Machine-learning estimates, not calculations

According to ML-estimated HSE06, the Se_O-Si_Y complex in cubic Y2O3 has an energy lowering upon pairing, Se_O(+3) + Si_Y(+2) → Se_O–Si_Y(+5) of 0.99 eV.
At the ML-HSE06 level, substitutional Si on the Sb sublattice beside P on the Ga site in zinc-blende GaSb shows a binding energy for all-neutral constituents of 0.76 eV.
According to ML-estimated HSE06, the 1NN complex of Nb at a site normally held by Ga with Li on the Ga sublattice in zinc-blende GaAs (F-43m) has a binding energy (positive if they attract) (Fermi level at mid-gap) of 0.96 eV.
According to ML-predicted HSE06, a single K interstitial as a nearest neighbour of the Si_Hf substitutional defect in hafnon, HfSiO4 has an energy gain upon Si_Hf(+1) + K_i(+1) → Si_Hf–K_i(+2) of 0.74 eV.
According to estimated HSE06, substitutional Mg on the Zr site and the S-on-O substitution side by side in m-ZrO2 has a binding energy (positive if they attract) (Mg_Zr(0) + S_O(+4) → Mg_Zr–S_O(+4)) of 3.78 eV.
At the estimated HSE06 level, a nearest-neighbor pair of molybdenum replacing a gallium atom and aluminum substituting for gallium in β-Ga2O3 (C2/m) shows a binding energy of the complex formed via Al_Ga(0) + Mo_Ga(+1) → Al_Ga–Mo_Ga(+1) of -0.02 eV.
At the surrogate HSE06 level, a complex of a B atom occupying a Si site and N on the O site in ZrSiO4 (I41/amd) shows a charge-conserving binding energy for B_Si(-1) + N_O(+1) → B_Si–N_O(0) of 1.44 eV.
At the estimated HSE06 level, the Na_Si-C_i complex in alpha-quartz SiO2 (P3221) shows a complex binding energy with E_F at mid-gap of 4.39 eV.
According to ML-predicted HSE06, Re occupying one Si site in the first coordination shell of the C monovacancy in 4H-SiC (P63mc) has a binding energy for E_F pinned at the valence band's top of -1.13 eV.
At the ML-predicted HSE06 level, Hf on the Sc site paired with Zr on the Sc site in bixbyite Sc2O3 shows a binding energy (positive if they attract) (Hf_Sc(+1) + Zr_Sc(-1) → Hf_Sc–Zr_Sc(0)) of 0.5 eV.
According to surrogate HSE06, a nearest-neighbor pair of a Na_i interstitial and an extra, interstitial hydrogen atom in zinc-blende GaP (F-43m) has a binding energy of the neutral pair of 2.13 eV.
According to surrogate HSE06, Si on Ge's site next to interstitial vanadium (V, which isn't a vacancy) in rutile GeO2 (P42/mnm) has a pair binding energy (positive means attraction) for (Si(Ge)-vanadiumᵢ) (q = +1) formed from Si(Ge) (q = 0) + vanadiumᵢ (q = +1) of 0.26 eV.